These calculated values have been blurred a little, so none is exact.

Method: approximate LDA (VASP); property: segregation energy per defect; structure: the second structural variant of the Σ9(114) boundary in cobalt with one fluorine atom in interstice 1 and another in interstice 3; value: -1.64 eV.
Approximate r²SCAN (Ansatz, relaxing) segregation energy per defect for a Σ27(552) grain boundary in Mo with S for its roomy atom and its tight atom taken out: about -1.51 eV.
Question: For the Ru(213̄0) GB with S_i at site 1, what is the segregation energy per defect in approximate LDA (Quantum ESPRESSO, on a learned potential's structure)? Answer: about -2.48 eV.
We consider a Σ5(310) grain boundary in Ir with P in hole 1, for which the approximate DFT-r2SCAN segregation energy per defect is about -2.4 eV.
